Estimated by a model fitted to DFT

With surrogate r2SCAN+rVV10, we obtain for the Fe (110)/hexagonal La (0001) interface a work of separation of 3 J/m².

Calculations on Pm-3m NbIr3(100) on P-3m1 CaCd2P2(10-11) with surrogate r2SCAN+rVV10 (remark: this method failed a lab check: work of separation) yield a work of separation of 2.8 J/m².

Calculations on the LuIr2 (111)/Cu3Al (100) interface with surrogate r2SCAN+rVV10 yield a work of separation of 3.9 J/m².

With surrogate r2SCAN+rVV10, we obtain for the LaInO3 (100)/perovskite CaSnO3 (100) interface a work of separation of 3.1 J/m².

With surrogate r2SCAN+rVV10, we obtain for the TaRu (101)/HfRu (100) interface a work of separation of 5.1 J/m².

With surrogate r2SCAN+rVV10, we obtain for Ba (110) deposited on CoSi (110) (remark: this method has passed no lab check, and failed one on pairs that react) a work of separation of 2.2 J/m².

Calculations on Ta (110) deposited on CdF2 (111) with surrogate r2SCAN+rVV10 (remark: this method failed a lab check: a work of adhesion's change between two substrates) yield a work of separation of 2 J/m².

With surrogate r2SCAN+rVV10, we obtain for the TiN (100)/CuS2 (100) interface a work of separation of 1.3 J/m².

With surrogate r2SCAN+rVV10, we obtain for Cu3Au(111) on NiSi(210) (MnP structure) (remark: this method has passed no lab check, and failed one on pairs that react) a work of separation of 2.9 J/m².

Calculations on the FeCo (110)/NiS (11-20) interface with surrogate r2SCAN+rVV10 yield a work of separation of 3.1 J/m².

With surrogate r2SCAN+rVV10, we obtain for Pbcn Rh2O3(010) on F-43m NbRuSb(110) a work of separation of 3.2 J/m².

With surrogate r2SCAN+rVV10, we obtain for the PtTe (0001)/Ti2N (110) interface a work of separation of 2.6 J/m².

Calculations on C2/m Gd3BiO3(100) on Fm-3m K2Te(110) with surrogate r2SCAN+rVV10 yield a work of separation of 0.7 J/m².

Calculations on the AuZn (100)/TiSi2 (010) [Fddd] interface with surrogate r2SCAN+rVV10 yield a work of separation of 2.4 J/m².

With surrogate r2SCAN+rVV10, we obtain for Pm-3m YAg(110) on R-3c IrF3(01-12) (remark: this method failed a lab check: work of separation) a work of separation of 3.5 J/m².

With surrogate r2SCAN+rVV10, we obtain for the Pr2O2Te (101)/KErS2 (0001) interface a work of separation of 1.1 J/m².

With surrogate r2SCAN+rVV10, we obtain for Fm-3m LaH2(110) on P-4m2 InGaAs2(100) [zincblende (110)] (remark: this method failed a lab check: work of separation) a work of separation of 2 J/m².

Calculations on the MoSi2 (001)/MgB2 (0001) interface with surrogate r2SCAN+rVV10 yield a work of separation of 3.6 J/m².

Calculations on the LuMg (100)/BaI2 (001) interface with surrogate r2SCAN+rVV10 (remark: this method failed a lab check: work of separation) yield a work of separation of 0.7 J/m².

With surrogate r2SCAN+rVV10, we obtain for Al (001) deposited on NaF (001) (remark: this method failed a lab check: a work of adhesion's change between two substrates) a work of separation of 0.3 J/m².

With surrogate r2SCAN+rVV10, we obtain for Pmmn Cu3Al(021) on P6/mmm YSi2(10-10) a work of separation of 2.3 J/m².

Calculations on the Ti3AlC (100)/CaCN2 (01-12) interface with surrogate r2SCAN+rVV10 (remark: this method failed a lab check: work of separation) yield a work of separation of 1 J/m².

With surrogate r2SCAN+rVV10, we obtain for the HgIn (10-14)/CaSe (100) interface (remark: this method failed a lab check: work of separation) a work of separation of 0.5 J/m².

With surrogate r2SCAN+rVV10, we obtain for the Bi2Ru2O7 (110)/K2SnCl6 (110) interface (remark: this method failed a lab check: work of separation) a work of separation of 0.7 J/m².

Calculations on the YIr2 (111)/MgSe (100) interface with surrogate r2SCAN+rVV10 (remark: this method failed a lab check: work of separation) yield a work of separation of 1.8 J/m².

With surrogate r2SCAN+rVV10, we obtain for the Pd (100)/Pd7Se4 (010) interface a work of separation of 2.6 J/m².

Calculations on the CsF (100)/Ba3P4 (100) interface with surrogate r2SCAN+rVV10 yield a work of separation of 0.4 J/m².

Calculations on Fm-3m ZrN(100) on P213 FeSi(100) with surrogate r2SCAN+rVV10 (remark: this method failed a lab check: work of separation) yield a work of separation of 3.8 J/m².

With surrogate r2SCAN+rVV10, we obtain for the Sr2NI (0001)/Rb2SnCl6 (111) interface a work of separation of 0.2 J/m².

With surrogate r2SCAN+rVV10, we obtain for the CoSi2 (110)/ZrB2 (10-11) interface a work of separation of 3.7 J/m².

Calculations on the VB2 (10-11)/Ru2Si (100) interface with surrogate r2SCAN+rVV10 yield a work of separation of 4.2 J/m².

Calculations on CoAl (110) deposited on Bi2O3 (−101) with surrogate r2SCAN+rVV10 (remark: this method failed a lab check: a work of adhesion's change between two substrates) yield a work of separation of 1.5 J/m².